Calculated results with some random noise added

approximate hybrid DFT (HSE06) predicts that carbon on the silicon site complexed with a missing silicon atom in zinc-blende Si0.5Ge0.5 in F-43m, No. 216 (an ordered alloy) (remark: C_Si–v_Si can rearrange into a lower defect; C_Si(0) can rearrange into a lower defect) has a binding energy (positive if they attract) (C_Si(0) + v_Si(-1) → C_Si–v_Si(-1)) of 0.1 eV.
approximate hybrid DFT (HSE06) gives strontium on the hafnium site complexed with tantalum on the hafnium site in ordered Hf0.5Zr0.5O2 in Pc, No. 7 (an ordered alloy) (remark: the host may rearrange around Sr_Hf–Ta_Hf(+1)) a binding energy (positive if they attract) (Sr_Hf(0) + Ta_Hf(+1) → Sr_Hf–Ta_Hf(+1)) of 0.35 eV.
approximate hybrid DFT (HSE06) gives sodium on the magnesium site complexed with a missing oxygen atom in MgO (magnesia) in Fm-3m, No. 225 a binding energy (positive if they attract) (Na_Mg(-1) + v_O(0) → Na_Mg–v_O(-1)) of 0.14 eV.
approximate hybrid DFT (HSE06) predicts that fluorine on the oxygen site complexed with a missing aluminum atom in alpha-aluminium oxide (remark: v_Al can rearrange into a lower defect) has a binding energy (positive if they attract) (F_O(+1) + v_Al(-1) → F_O–v_Al(0)) of 2.09 eV.
approximate hybrid DFT (HSE06) predicts that carbon on the nitrogen site complexed with oxygen on the nitrogen site in wurtzite gallium(III) nitride in P6_3mc, No. 186 has a binding energy (positive if they attract) (C_N(0) + O_N(+1) → C_N–O_N(+1)) of 0.14 eV.
approximate hybrid DFT (HSE06) predicts that magnesium on the zinc site complexed with a missing zinc atom in wurtzite zinc(II) oxide in P6_3mc, No. 186 has a binding energy (positive if they attract) (Fermi level at the conduction band's bottom) of 0.09 eV.
approximate hybrid DFT (HSE06) predicts that aluminum on a lattice site complexed with magnesium on a lattice site in cubic diamond (carbon) has a binding energy (positive if they attract) (Al_C(0) + Mg_C(+1) → Al_C–Mg_C(+1)) of 4.14 eV.
approximate hybrid DFT (HSE06) predicts that silicon on the gallium site complexed with zirconium on the gallium site in β-gallia in C2/m, No. 12 has a binding energy (positive if they attract) (Si_Ga(+1) + Zr_Ga(+1) → Si_Ga–Zr_Ga(+2)) of -0.18 eV.
approximate hybrid DFT (HSE06) predicts that Sn on In's site next to a vacancy of O in bixbyite In2O3 in Ia-3 has a binding energy (positive if they attract) (Fermi level at the host's own trapped hole's level) of -1 eV.
approximate hybrid DFT (HSE06) gives Zn on Al's site next to interstitial H in wurtzite AlN in P63mc a binding energy (positive if they attract) (Zn_Al(0) + H_i(+1) → Zn_Al–H_i(+1)) of 0.84 eV.
approximate hybrid DFT (HSE06) gives copper on the gallium site complexed with nitrogen on the arsenic site in ZB gallium(III) arsenide a binding energy (positive if they attract) (Cu_Ga(-1) + N_As(0) → Cu_Ga–N_As(-1)) of 0.14 eV.
approximate hybrid DFT (HSE06) predicts that a missing zirconium atom complexed with the hydrogen interstitial in zircon-type ZrSiO4 (remark: the host may rearrange around v_Zr–H_i(+2); a lower state of v_Zr–H_i(+2) may be missing; the host may rearrange around v_Zr(+1); a lower state of v_Zr(+1) may be missing) has a binding energy (positive if they attract) (v_Zr(+1) + H_i(+1) → v_Zr–H_i(+2)) of 1.48 eV.
approximate hybrid DFT (HSE06) gives sulfur on the phosphorus site complexed with sulfur on the phosphorus site in zinc-blende gallium(III) phosphide a binding energy (positive if they attract) (S_P(+1) + S_P(+1) → S_P–S_P(+2)) of -0.63 eV.
approximate hybrid DFT (HSE06) predicts that silicon on the aluminum site complexed with silicon on the aluminum site in zinc-blende aluminium arsenide in F-43m, No. 216 has a binding energy (positive if they attract) (between neutral defects) of 0.43 eV.
approximate hybrid DFT (HSE06) predicts that a silicon antisite on the nitrogen site complexed with the oxygen interstitial in beta-trisilicon tetranitride in P6_3/m, No. 176 (remark: Si_N–O_i can rearrange into a lower defect; the host may rearrange around O_i(-2)) has a binding energy (positive if they attract) (Fermi level at the conduction band's bottom) of 0.05 eV.
approximate hybrid DFT (HSE06) gives beryllium on the boron site complexed with oxygen on the nitrogen site in c-boron nitride a binding energy (positive if they attract) (between neutral defects) of 7.53 eV.
approximate hybrid DFT (HSE06) predicts that boron on the beryllium site complexed with the hydrogen interstitial in wurtzite beryllia has a binding energy (positive if they attract) (Fermi level at the valence band's top) of -0.59 eV.
approximate hybrid DFT (HSE06) gives F on O's site next to Hf on Y's site in cubic Y2O3 in Ia-3 a binding energy (positive if they attract) (between neutral defects) of 0.66 eV.
approximate hybrid DFT (HSE06) predicts that magnesium on the scandium site complexed with nitrogen on the oxygen site in cubic scandium(III) oxide in Ia-3, No. 206 has a binding energy (positive if they attract) (Mg_Sc(-1) + N_O(+3) → Mg_Sc–N_O(+2)) of 1.51 eV.
approximate hybrid DFT (HSE06) gives a phosphorus antisite on the indium site complexed with a missing indium atom in zinc-blende indium(III) phosphide in F-43m, No. 216 (remark: P_In–v_In can rearrange into a lower defect; v_In can rearrange into a lower defect) a binding energy (positive if they attract) (P_In(+2) + v_In(-3) → P_In–v_In(-1)) of 1.54 eV.
approximate hybrid DFT (HSE06) predicts that a vacancy of O next to a vacancy of O in monoclinic ZrO2 in P21/c has a binding energy (positive if they attract) (v_O(+2) + v_O(+2) → v_O–v_O(+4)) of -0.72 eV.
approximate hybrid DFT (HSE06) predicts that indium on the hafnium site complexed with the lithium interstitial in monoclinic hafnium dioxide in P2_1/c, No. 14 has a binding energy (positive if they attract) (Fermi level at mid-gap) of 0.93 eV.
approximate hybrid DFT (HSE06) predicts that silicon on the germanium site complexed with the hydrogen interstitial in alpha-quartz germanium oxide (remark: the host may rearrange around Si_Ge–H_i(-1); the host may rearrange around H_i(-1)) has a binding energy (positive if they attract) (Si_Ge(0) + H_i(-1) → Si_Ge–H_i(-1)) of 0.05 eV.
approximate hybrid DFT (HSE06) gives nitrogen on the oxygen site complexed with zirconium on the silicon site in alpha-quartz silicon dioxide a binding energy (positive if they attract) (N_O(0) + Zr_Si(0) → N_O–Zr_Si(0)) of -0.58 eV.
approximate hybrid DFT (HSE06) predicts that P on Si's site next to Ti on Si's site in 4H-SiC in P63mc has a binding energy (positive if they attract) (P_Si(+1) + Ti_Si(0) → P_Si–Ti_Si(+1)) of -0.08 eV.
approximate hybrid DFT (HSE06) predicts that aluminum on the zinc site complexed with tin on the indium site in InGaZnO4 (indium gallium zinc oxide) in P2/m, No. 10 (an ordered alloy) has a binding energy (positive if they attract) (Fermi level at the valence band's top) of -0.28 eV.
approximate hybrid DFT (HSE06) gives nitrogen on a lattice site complexed with the carbon interstitial in diamond cubic elemental silicon a binding energy (positive if they attract) (N_Si(0) + C_i(0) → N_Si–C_i(0)) of 3.25 eV.
approximate hybrid DFT (HSE06) gives lanthanum on the calcium site complexed with oxygen on the fluorine site in fluorite calcium difluoride a binding energy (positive if they attract) (La_Ca(+1) + O_F(0) → La_Ca–O_F(+1)) of -0.24 eV.
approximate hybrid DFT (HSE06) gives a vacancy of Si next to interstitial H in HfSiO4 in I41/amd (remark: the host may rearrange around v_Si–H_i(+1); v_Si(0) can rearrange into a lower defect; v_Si can rearrange into a lower defect) a binding energy (positive if they attract) (v_Si(0) + H_i(+1) → v_Si–H_i(+1)) of 2.22 eV.